# Approximate values from a learned model for materials that may not exist

| Crystal | Space group | Theory | Vacuum work function [eV] |
|---|---|---|---|
| hexagonal Ru2PtGa(10-10) slab | P-62c | ML-r²SCAN | 4.85 |
| monoclinic Sr2InSn2(10-1) slab | C2/m | ML-r²SCAN | 3.12 |